Estimates, from a fitted model

For each compound: ML-estimated enthalpy of formation from the elements [eV/atom]; ML-estimated average volume per atom [Å³ per atom]; ML-estimated tensile modulus [GPa]
GST427 = -0.19 28.7 55
InS0.2Se0.8I = -0.62 34.4 23.9
PSe2 = -0.16 26.8 23.3
Zn3Cs2O4 = -1.67 17.17 72
Sr4Mg2Si4PtO16 = -3.05 13.36 125
Eu4Ba3O9 = -3.29 17.20 123
LaTe6As5 = -0.39 28.4 55
tetragonal CaMn0.08Co1.92P2 (I4/mmm) = -0.87 14.28 171
dihafnium nitride = -1.39 15.35 268
Rh3O28 = -0.10 14.58 28.8
Zr2Ba8Se13 = -2.07 31.0 54
Pb0.96Ba0.04Se = -0.55 29.1 66
InCl3 (P21/c) = -1.39 26.6 19.6
Lu0.89Eu0.11PO4 = -3.38 11.77 171
EuFO = -3.81 13.79 147
PrCs3F6 = -3.47 24.4 27.6
Mn5Te6S2 = -0.53 24.1 51
Fe4Ga4Mg = -0.19 14.22 140
DyNdO3 = -3.81 14.71 182
RuSn4Al2SrO10 = -2.26 14.45 116
tetragonal Si3O (I4/mcm) = -0.74 16.75 124
NiTi2Ho = -0.24 18.50 81
Sm3PO3 = -3.22 17.99 132
AgO2 = 0.08 12.13 86